Key facts about Fe$_2$Hg$_2$O$_5$
• ML-estimated Young's modulus: 104 GPa
Key facts about Ti$_{0.79}$Zr$_{0.21}$B$_2$
• ML-estimated Young's modulus: 525 GPa